Surrogate-model predictions

1. polar orthorhombic HfO2, Na at a Hf site next to a Sn atom occupying a Hf site: ML-HSE06 (remark: shallow levels aren't counted) ε(-3/-5) − E_V 5.08 eV
2. α-Al2O3, Ni_Al-O_i complex: estimated HSE06 (remark: shallow levels aren't counted) 0/-1 level, VBM-referenced 2.15 eV